tetragonal ordered Mg₀.₅Hg₀.₂₅Zn₀.₂₅S (I4̄2m, tetragonal), lanthanum incorporated on the mercury sublattice (LaHg), at the chemical potential limit most favorable to the defect
functional: ML-r2SCAN with HSE06 band edges
remark: further charges may be stable
formation energy ΔEf with the Fermi level at the center of the bandgap: 1.23 eV

Cd3Te2Se (Cc), As on Se's site
functional: an ML model of the study of a defect (r2SCAN+rVV10, against HSE06's band edges)
remark: further charges may be stable
E_form (mid-gap Fermi level, growth conditions favoring the defect): 0.58 eV

MgZn3S4 (I-42m), I on S's site, in the growth that favours it most
functional: ML-r2SCAN with HSE06 band edges
remark: further charges may be stable
formation energy ΔEf with the Fermi level at the center of the bandgap: 0.80 eV

monoclinic Al₂Se₃ (C2/m, monoclinic), aluminum-on-selenium antisite defect (AlSe), at the chemical potential limit most favorable to the defect
functional: ML-r2SCAN+rVV10 with HSE06 band edges
remark: further charges may be stable
formation energy ΔEf with the Fermi level at the center of the bandgap: 2.43 eV

cubic MgBe₃S₄ (P4̄3m, cubic), beryllium interstitial (Beᵢ), at the chemical potential limit most favorable to the defect
functional: ML-r2SCAN+rVV10 with HSE06 band edges
remark: further charges may be stable
formation energy ΔEf with the Fermi level at the center of the bandgap: 1.59 eV

monoclinic Zn₂P₂O₇ (C2/m, monoclinic), interstitial hydrogen atom (Hᵢ), at the chemical potential limit most favorable to the defect
functional: ML-r2SCAN with HSE06 band edges
remark: further charges may be stable
formation energy ΔEf with the Fermi level at the center of the bandgap: 1.01 eV

tetragonal SrAu₂Se₂ (I4₁/amd, tetragonal), strontium vacancy defect (VSr), at the chemical potential limit most favorable to the defect
functional: ML-r2SCAN+rVV10 with HSE06 band edges
remark: further charges may be stable
formation energy ΔEf with the Fermi level at the center of the bandgap: 0.33 eV

triclinic C₂₃H₁₅NO (P1̄, triclinic), hydrogen vacancy defect (VH), at the chemical potential limit most favorable to the defect
functional: ML-r2SCAN with HSE06 band edges
remark: further charges may be stable
formation energy ΔEf with the Fermi level at the center of the bandgap: 1.57 eV

orthorhombic Y₃GaS₆ (Cmc2₁, orthorhombic), magnesium incorporated on the yttrium sublattice (MgY), at the chemical potential limit most favorable to the defect
functional: ML-r2SCAN with HSE06 band edges
remark: further charges may be stable
formation energy ΔEf with the Fermi level at the center of the bandgap: 0.43 eV

Ca2MgWO6 (P21/c), N on O's site, in the growth that favours it most
functional: ML-r2SCAN with HSE06 band edges
remark: further charges may be stable
formation energy ΔEf with the Fermi level at the center of the bandgap: 2.09 eV

GdBS3 (Pna21), P on S's site
functional: an ML model of the study of a defect (r2SCAN+rVV10, against HSE06's band edges, with one trapped carrier's self-interaction removed)
remark: further charges may be stable
E_form (mid-gap Fermi level, growth conditions favoring the defect): 1.57 eV

monoclinic CaAgSbTe₃ (P2₁/m, monoclinic), nitrogen incorporated on the tellurium sublattice (NTe), at the chemical potential limit most favorable to the defect
functional: ML-r2SCAN+rVV10 with HSE06 band edges
remark: further charges may be stable
formation energy ΔEf with the Fermi level at the center of the bandgap: 2.50 eV

tetragonal ordered Zn₀.₅Cd₀.₅SnAs₂ (I4̄, tetragonal), zinc-on-tin antisite defect (ZnSn), at the chemical potential limit most favorable to the defect
functional: ML-r2SCAN+rVV10 with HSE06 band edges
remark: further charges may be stable
formation energy ΔEf with the Fermi level at the center of the bandgap: 0.92 eV

trigonal YCuTe₂ (P3m1, trigonal), germanium incorporated on the tellurium sublattice (GeTe), at the chemical potential limit most favorable to the defect
functional: ML-r2SCAN+rVV10 with HSE06 band edges
remark: further charges may be stable
formation energy ΔEf with the Fermi level at the center of the bandgap: 1.88 eV

monoclinic AgInTeS (Cc, monoclinic), tellurium vacancy defect (VTe), at the chemical potential limit most favorable to the defect
functional: ML-r2SCAN with HSE06 band edges
remark: further charges may be stable
formation energy ΔEf with the Fermi level at the center of the bandgap: 1.64 eV

monoclinic Zr₃SnO₈ (P2, monoclinic), tin vacancy defect (VSn), at the chemical potential limit most favorable to the defect
functional: ML-r2SCAN with HSE06 band edges
remark: further charges may be stable
formation energy ΔEf with the Fermi level at the center of the bandgap: 4.37 eV

tetragonal ordered Ga₀.₇₅Al₀.₂₅P (I4̄2m, tetragonal), germanium incorporated on the phosphorus sublattice (GeP), at the chemical potential limit most favorable to the defect
functional: ML-r2SCAN+rVV10 with HSE06 band edges
remark: further charges may be stable
formation energy ΔEf with the Fermi level at the center of the bandgap: 0.67 eV

tetragonal AgZn₂InS₄ (I4̄, tetragonal), indium-on-silver antisite defect (InAg), at the chemical potential limit most favorable to the defect
functional: ML-r2SCAN with HSE06 band edges
remark: further charges may be stable
formation energy ΔEf with the Fermi level at the center of the bandgap: 0.61 eV

chalcopyrite-type ZnSnSb₂, indium incorporated on the zinc sublattice (InZn), at the chemical potential limit most favorable to the defect
functional: ML-r2SCAN+rVV10 with HSE06 band edges
remark: further charges may be stable
formation energy ΔEf with the Fermi level at the center of the bandgap: 0.36 eV

monoclinic Ag₂CdSiTe₂S₂ (C2, monoclinic), nitrogen incorporated on the sulfur sublattice (NS), at the chemical potential limit most favorable to the defect
functional: ML-r2SCAN+rVV10 with HSE06 band edges
remark: further charges may be stable
formation energy ΔEf with the Fermi level at the center of the bandgap: 2.64 eV

orthorhombic BaRh₂Ge₄S₆ (Pbca, orthorhombic), arsenic incorporated on the sulfur sublattice (AsS), at the chemical potential limit most favorable to the defect
functional: ML-r2SCAN with HSE06 band edges
remark: further charges may be stable
formation energy ΔEf with the Fermi level at the center of the bandgap: 0.64 eV

Cd3BeSe4 (I-42m), Se on Cd's site, in the growth that favours it most
functional: ML-r2SCAN+rVV10 with HSE06 band edges
remark: further charges may be stable
formation energy ΔEf with the Fermi level at the center of the bandgap: 1.43 eV

monoclinic KNd₂NbO₆ (C2/m, monoclinic), nickel incorporated on the potassium sublattice (NiK)
functional: an ML model of the study of a defect (r2SCAN, against HSE06's band edges)
remark: further charges may be stable
E_form (mid-gap Fermi level, growth conditions favoring the defect): 1.19 eV

SrMgP3O2N5 (P21/c), interstitial Cu, in the growth that favours it most
functional: ML-r2SCAN with HSE06 band edges
remark: further charges may be stable
formation energy ΔEf with the Fermi level at the center of the bandgap: 3.14 eV

CaAl₂O₄-II, interstitial hydrogen atom (Hᵢ), at the chemical potential limit most favorable to the defect
functional: ML-r2SCAN with HSE06 band edges
remark: further charges may be stable
formation energy ΔEf with the Fermi level at the center of the bandgap: 0.95 eV

rhombohedral LiIn₅Se₈ (R3c, rhombohedral), selenium-on-indium antisite defect (SeIn), at the chemical potential limit most favorable to the defect
functional: ML-r2SCAN+rVV10 with HSE06 band edges
remark: further charges may be stable
formation energy ΔEf with the Fermi level at the center of the bandgap: 1.13 eV

monoclinic La₂GaN₃ (C2/c, monoclinic), interstitial hydrogen atom (Hᵢ), at the chemical potential limit most favorable to the defect
functional: ML-r2SCAN with HSE06 band edges
remark: further charges may be stable
formation energy ΔEf with the Fermi level at the center of the bandgap: 0.57 eV

triclinic Ag₆Bi₄S₉ (P1, triclinic), bismuth-on-silver antisite defect (BiAg), at the chemical potential limit most favorable to the defect
functional: ML-r2SCAN with HSE06 band edges
remark: further charges may be stable
formation energy ΔEf with the Fermi level at the center of the bandgap: 0.73 eV

trigonal LiYMo₃Se₈ (P3m1, trigonal), lithium vacancy defect (VLi), at the chemical potential limit most favorable to the defect
functional: ML-r2SCAN with HSE06 band edges
remark: further charges may be stable
formation energy ΔEf with the Fermi level at the center of the bandgap: 0.21 eV

HoCuS2 (Pnma), Cl on S's site, in the growth that favours it most
functional: ML-r2SCAN with HSE06 band edges
remark: further charges may be stable
formation energy ΔEf with the Fermi level at the center of the bandgap: 0.89 eV

hexagonal ordered Ba₁.₅Sr₁.₅SbN (P6₃/mmc, hexagonal), silicon incorporated on the nitrogen sublattice (SiN), at the chemical potential limit most favorable to the defect
functional: ML-r2SCAN+rVV10 with HSE06 band edges
remark: further charges may be stable
formation energy ΔEf with the Fermi level at the center of the bandgap: 3.13 eV

orthorhombic LiWO₂(PO₄) (Pna2₁, orthorhombic), lithium-on-tungsten antisite defect (LiW), at the chemical potential limit most favorable to the defect
functional: ML-r2SCAN with HSE06 band edges
remark: further charges may be stable
formation energy ΔEf with the Fermi level at the center of the bandgap: 5.09 eV